Estimates, from a fitted model

In LiRe2O6 the ML-estimated modulus of compression is 210 gigapascals at room temperature.